# Estimates from a network trained on simulations

La4Sn4Rh3S12 in C2 by ML-r2SCAN+rVV10 -> shear modulus of elasticity 30 GPa